Machine-learning estimates, not calculations

* aluminum nitride, Fe_Al-S_N associate: ML-estimated HSE06 binding energy of the complex (> 0 is attractive) for neutral pair from neutral constituents 3.1 eV
* gallium arsenide, La_Ga-Niᵢ associate: surrogate HSE06 (remark: shallow levels aren't counted) (2+/1+) CTL below the CBM 1.31 eV
* α-quartz SiO2 (space group P3221), Cd on Si's site next to Ga on O's site: ML-predicted HSE06 binding energy of the complex (> 0 is attractive) for Cd_Si′′ + Ga_O• ⇌ (Cd_Si–Ga_O)′ 3.78 eV
* 4H-SiC (space group P63mc), F on C's site next to interstitial C: estimated HSE06 (remark: shallow levels aren't counted) (2+/1+) CTL above the VBM 0.13 eV